Values estimated by a neural network for materials that may not exist (not simulated directly).

We ran ML-r2SCAN on Re$_{2}$N(10$\bar{1}$8) in P6$_{3}$/mmc, hexagonal and found that its WF is 5.13 eV.